Estimates for ideal, clean interfaces

Crystal & Functional & Remark & W$_{sep}$ [J m-2] \\
\hline
cubic AlAs(110) covered by cubic RuGe(110) & ML-estimated r2SCAN+rVV10 & - & 1.72 \\
Mo-terminated Mo$_{2}$B(001) with a Ce(001) overlayer & ML-estimated r2SCAN+rVV10 & this method has passed no lab check, and failed one on pairs that react & 3.7 \\
hexagonal YGa$_{2}$(10$\bar{1}$1) covered by face-centered cubic Ag(110) & ML-estimated r2SCAN+rVV10 & - & 2.12 \\
Fm-3m Li2Te(111) on I41/amd TiO2(112) & ML-estimated r2SCAN+rVV10 & - & 0.53 \\
hexagonal HfB$_{2}$(10$\bar{1}$1) covered by hexagonal NiAs(10$\bar{1}$0) & ML-estimated r2SCAN+rVV10 & - & 2.29 \\
orthorhombic YGe$_{3}$(001) covered by hexagonal NbAu$_{2}$(10$\bar{1}$0) & ML-estimated r2SCAN+rVV10 & - & 3.13 \\
tetragonal V$_{3}$B$_{2}$(100) covered by cubic ScSb(100) & ML-estimated r2SCAN+rVV10 & - & 2.97 \\
C54-structured TiSi$_{2}$(111) with a Ca(001) overlayer & ML-estimated r2SCAN+rVV10 & this method has passed no lab check, and failed one on pairs that react & 1.99 \\
rhombohedral CsICl$_{2}$(12$\bar{3}$2) covered by NaCl-type ErAs(100) & ML-estimated r2SCAN+rVV10 & this method failed a lab check: work of separation & 0.63 \\
cubic LaZn(110) covered by orthorhombic Pd$_{3}$S(001) & ML-estimated r2SCAN+rVV10 & - & 3.45 \\
I-42d MgGeP2(001) on I4/mmm K2MgH4(001) & ML-estimated r2SCAN+rVV10 & - & 1.12 \\
orthorhombic Si$_{2}$N$_{2}$O(110) covered by hexagonal AlN(10$\bar{1}$0) & ML-estimated r2SCAN+rVV10 & - & 1.86 \\
P6/mmm FeSn(0001) on I4/mcm V5Si3(101) & ML-estimated r2SCAN+rVV10 & - & 3.95 \\
tetragonal Ba$_{2}$ZnN$_{2}$(101) covered by cubic YPd$_{3}$(100) & ML-estimated r2SCAN+rVV10 & this method failed a lab check: work of separation & 0.94 \\
rhombohedral RbErS$_{2}$(10$\bar{1}$4) covered by orthorhombic CaB$_{2}$O$_{4}$(001) & ML-estimated r2SCAN+rVV10 & - & 0.51 \\
tetragonal Zr$_{2}$Si(001) covered by tetragonal Ta$_{4}$N$_{5}$(001) & ML-estimated r2SCAN+rVV10 & - & 3.98 \\
tetragonal Bi$_{2}$O$_{2}$Te(101) covered by orthorhombic GeSe(100) & ML-estimated r2SCAN+rVV10 & - & 0.42 \\
C15 LuIr$_{2}$(111) covered by AuCu3-type TmIn$_{3}$(110) & ML-estimated r2SCAN+rVV10 & - & 3.32 \\
orthorhombic KNbO$_{3}$(010) covered by tetragonal CuGaSe$_{2}$(110) & ML-estimated r2SCAN+rVV10 & - & 0.88 \\
hexagonal NiSb(10$\bar{1}$0) covered by fcc Cu(110) & ML-estimated r2SCAN+rVV10 & - & 1.92 \\
β-YSF(0001) covered by tetragonal NbP(101) & ML-estimated r2SCAN+rVV10 & this method failed a lab check: work of separation & 0.95 \\
Cmcm FeAl6(100) on Pnma GdAlO3(100) & ML-estimated r2SCAN+rVV10 & this method failed a lab check: work of separation & 1.41 \\
perovskite SrBiO$_{3}$(010) covered by face-centered cubic Ag(100) & ML-estimated r2SCAN+rVV10 & this method failed a lab check: work of separation & 1.4 \\
ZrSi2-type HfGe$_{2}$(010) covered by hexagonal ZrB$_{2}$(11$\bar{2}$0) & ML-estimated r2SCAN+rVV10 & - & 3.25 \\
P42/mnm RuO2(110) on Fd-3m LaMg2(100) & ML-estimated r2SCAN+rVV10 & - & 3.92 \\
W(110) on Ti-ended PbTiO3(100) (tetragonal perovskite structure) & ML-estimated r2SCAN+rVV10 & this method failed a lab check: a work of adhesion's change between two substrates & 2.44 \\
Os(0001) on TiAl-ended Ti3AlC(111) (antiperovskite structure) & ML-estimated r2SCAN+rVV10 & this method has passed no lab check, and failed one on pairs that react & 5.76 \\
tetragonal LaCuOS(001) covered by tetragonal MnAl(001) & ML-estimated r2SCAN+rVV10 & this method failed a lab check: work of separation & 2.35 \\
L12 VIr$_{3}$(100) covered by α-Ti$_{3}$AlC$_{2}$(0001) & ML-estimated r2SCAN+rVV10 & - & 6.34 \\
YAlO$_{3}$(100) with a Cu$_{3}$Au(111) overlayer & ML-estimated r2SCAN+rVV10 & this method failed a lab check: a work of adhesion's change between two substrates & 1.02 \\
hexagonal LaZn$_{5}$(11$\bar{2}$1) covered by orthorhombic Mo$_{2}$C(111) & ML-estimated r2SCAN+rVV10 & - & 3.36 \\
orthorhombic Ni$_{3}$B(010) covered by cubic TiN(100) & ML-estimated r2SCAN+rVV10 & - & 3.01 \\